Within ML-r2SCAN+rVV10, amorphous Si69Zr21H10 at 2.249 g/cm³ (remark: a learned potential made the glass) is found to have a per-atom formation energy of -0.06 eV atom⁻¹. A neutral La vacancy in La2RhO4 (space group I41/acd) (La-rich) was studied in ML-r²SCAN, where its formation enthalpy equals 8.36 eV. The (0001) facet of trigonal boron fluoride oxide (BOF) (space group P-3m1) was studied in ML-r2SCAN+rVV10, where its VBM depth below vacuum equals 9.20 eV. a (10-17)-oriented rhombohedral Na₃Sr₂Bi surface (space group R-3m) was studied in ML-r2SCAN+rVV10, where its WF equals 2.56 eV. Within ML-r²SCAN, rhombohedral SnNi₆O₁₂ (space group R-3) is found to have a predicted band gap E_g of 0.00 eV. Within ML-r²SCAN, ScP on 3C-SiC(110) is found to have an energy per unit interface area of 2.61 J m-2. a Rh(100) contact to 1L WSSe (Se side down) was studied in ML-r2SCAN+rVV10, where its work of adhesion W_adh for rigid separation equals 1.38 J m-2. Rb2Mo3O9(TeO3) (space group P31c) was studied in ML-r2SCAN+U and HSE06, where its low-frequency dielectric constant equals 13.8.